Estimated by a model fitted to DFT

ML-HSE06 predicts that a vacancy of O next to interstitial Na in monoclinic HfO2 has a complex binding energy for total charge +3 of -0.13 eV.